Estimated by a model fitted to DFT

monoclinic HfO2 (space group P21/c), extra N atom between lattice sites and an extra N atom between lattice sites side by side
functional: estimated HSE06
remark: shallow levels aren't counted
transition level above valence band (-4/-6): 4.27 eV

beta-Ga2O3 (space group C2/m), Zr on the Ga sublattice as a nearest neighbour of one W atom in place of a host Ga atom
functional: ML-estimated HSE06
remark: shallow levels aren't counted
transition level for +3/+2 relative to the VBM: 2.04 eV